# Machine-learning estimates for known or invented materials (not calculations)

Compound; Space group; Case; Theory; Remark; Result
Cu12In6TaS12 (0 1 0) surface; P-1; -; ML-RPBE; -; adsorption energy of C by RPBE 4.2 eV
Sr6Y9Mg3PbW3; P-4m2; -; ML-DFT-r2SCAN; -; plasma frequency 1.7 eV
Cd5P2I4; P31m; -; ML-r2SCAN+rVV10; -; formation energy -0.5 eV per atom
Cmcm TaB(010) on Pm-3m SrHg(110); -; -; ML-r2SCAN+rVV10; this method failed a lab check; work of separation 2.4 J/m²
RbInSiS4; Pnma; neutral Rb-site vacancy (V_Rb), Rb-rich limit; ML-r2SCAN+rVV10; -; formation energy 4.5 eV
Be9B3SNO11 (0001) surface; P-3m1; -; ML-DFT-r2SCAN; -; ionization potential 6.8 eV
BiScO3–NaNbO3 heterointerface, strained to KTa0.25Sb0.75O3 (001); -; -; an ML model of a dielectric-dependent hybrid + SOC; this method failed a lab check; electron barrier from the first layer into the second -1.0 eV
K4NaTa5O15; Pmm2; calculated at 300 K; ML-DFT-r2SCAN; -; isotopically pure lattice thermal conductivity 4 W/(m K)